the (100) SrSc<sub>2</sub>Se<sub>4</sub> surface (I-42d) was studied in an ML model of the study of adsorption in HSE06+D4 (starting from r2SCAN's structures), where its adsorption energy ΔE_S calculated with HSE06+D4 equals -0.42 eV.
melt-quenched amorphous (B<sub>2</sub>O<sub>3</sub>)<sub>0.342</sub>(SiO<sub>2</sub>)<sub>0.443</sub>(ZrO<sub>2</sub>)<sub>0.215</sub> was studied in ML-r2SCAN+rVV10 (remark: a learned potential made the glass), where its density ρ equals 2.57 g cm⁻³.